crystal	symmetry	case	functional	remark	result
glassy S33Te30As22Se15	-	-	ML-r²SCAN+D3	a learned potential made the glass	ΔE_form 0.03 eV per atom
CaRhBa2	P63/mmc, No. 194	-	ML-DFT (r2SCAN)	-	intraband plasma energy at the r2SCAN level 2.21 eV
BiCrBPTe6	R3	-	ML-r²SCAN+rVV10	-	hole eff. mass 0.70 m₀
MgAl2SiTe4S3	Pc	(010) surface	ML-r²SCAN+rVV10	-	IP 5.41 eV
Ac4Y2S3O18	R-3	F on O's site	ML-r²SCAN with HSE06 band edges	further charges may be stable	(0/-) acceptor level above the valence band 3.66 eV
a-SiO2–Co3Ti interface	-	-	ML-DFT (r2SCAN)	a learned potential made the glass	unrelaxed work of separation 1.71 J m⁻²
Sc9Te2	Cmc21, No. 36	interchange of one Te atom and one Sc atom, charge: 0	ML-DFT (r2SCAN)	-	defect formation energy E_form of a closely spaced antisite pair 2.04 eV
MgAl2TiO6	R3	-	ML-hybrid DFT (HSE06)	-	predicted energy gap 5.23 eV
Co4Ga4MnSc3La18	P4/mmm, No. 123	-	ML-DFT (r2SCAN)	-	formation enthalpy -0.15 eV per atom
PdSe2O5	C2/c, No. 15	Cl_{O}	ML-r²SCAN+rVV10 with HSE06 band edges	further charges may be stable	(0/-) acceptor level above the valence band 2.32 eV
Nd3TlTe2	C2/m, No. 12	-	ML-DFT (r2SCAN)	4f levels left out	predicted energy gap 0.00 eV
Al3Si7	Im-3m, No. 229	(111) slab	ML-RPBE	-	ΔE_CO* (RPBE) -0.60 eV
Nb8Ti2Y3Se6S13	Cmmm, No. 65	-	ML-DFT (r2SCAN)	-	predicted energy gap 0.00 eV
Cs4NaGdScCl11	Immm	-	ML-r²SCAN+rVV10	-	electron effective mass 16.3 m₀
KTa0.5Nb0.5O3/Sr0.5Ca0.5Hf0.75Sn0.25O3 on SrTiO3(001)	-	-	an ML model of a dielectric-dependent hybrid + spin-orbit coupling	this method failed a lab check	barrier height for holes going from KTa0.5Nb0.5O3 to Sr0.5Ca0.5Hf0.75Sn0.25O3 0.33 eV
TiMnPdO6	P42nm, No. 102	-	ML-hybrid DFT (HSE06)	-	predicted energy gap 1.75 eV
Be2HgS3	Fdd2, No. 43	S_{Be}	ML-r²SCAN with HSE06 band edges	further charges may be stable	(+/0) donor level above the valence band 1.04 eV
InCuGe2P4	I-42m, No. 121	(001) slab	ML-r²SCAN+rVV10	-	γ_surf 1.00 J m⁻²
Ga2RhV	P21, No. 4	(100) slab	ML-DFT (r2SCAN)	-	workfunction 4.44 eV
CeFe4P12	Im-3	O on P's site	ML-r²SCAN with HSE06 band edges	further charges may be stable	(0/-) acceptor level above the valence band 0.70 eV
In3ZrK3Sb14	P-1, No. 2	-	ML-r²SCAN+rVV10	-	electron effective mass 0.45 m₀
Al0.125Ga0.875As0.5625Sb0.4375/In0.5625Al0.4375As0.625P0.375 on GaP(001)	-	-	ML-HSE06 + spin-orbit coupling	this method failed a lab check	barrier height for holes going from Al0.125Ga0.875As0.5625Sb0.4375 to In0.5625Al0.4375As0.625P0.375 0.84 eV
Tl2Re3H18	P1	-	ML-r²SCAN+rVV10	-	formation enthalpy -0.02 eV per atom
monolayer Bi2Te3 on ZrSiTe	-	-	ML-r²SCAN+rVV10 with HSE06 band edges	this method failed a lab check	electron barrier height -0.11 eV
CuSbS2(100) grown on triclinic HfZrO4(001) [baddeleyite (001)]	-	-	ML-r²SCAN+rVV10 with HSE06 band edges	-	barrier height for holes going from CuSbS2 to HfZrO4 2.92 eV
a-Al2O3–crystalline NbZrN2 interface	-	-	ML-DFT (r2SCAN)	a learned potential made the glass; this method failed a lab check	effective gate work function φm,eff 4.08 eV
a-Al2O3–crystalline Cr3Fe interface, with 2 O/nm² at the interface	-	-	ML-DFT (r2SCAN)	a learned potential made the glass	unrelaxed work of separation 2.33 J m⁻²
glassy Sc0.53Si0.35Ta0.12O1.28N0.34	-	-	ML-hybrid DFT (HSE06)	a learned potential made the glass	predicted Eg (with band tails) 4.18 eV
Pb4ZnBeGe4O14	P-4	-	ML-DFT (r2SCAN)	-	ε∞ 3.99
a-HfO2–crystalline Mo3NbN4 interface, with 7 O/nm² at the interface	-	-	ML-DFT (r2SCAN)	a learned potential made the glass	unrelaxed work of separation 3.71 J m⁻²
SnSeO4	Pnma, No. 62	evaluated at temperature T = 300 K	ML-r²SCAN+U	-	isotopically pure κph 1.13 W/m-K
Li3Ca3Al14Ag4	I4/m	(310) surface	ML-r²SCAN+rVV10	-	workfunction 3.85 eV